These calculated values have been blurred a little, so none is exact

1. monoclinic HfO2 (P21/c), defect pair of indium at the hafnium position and niobium at the hafnium position (In_Hf–Nb_Hf): approximate HSE06 hybrid DFT association energy (energy cost of separating the pair) for (In_Hf-Nb_Hf) (q = +1) formed from In_Hf (q = 0) + Nb_Hf (q = +1) -0.03 eV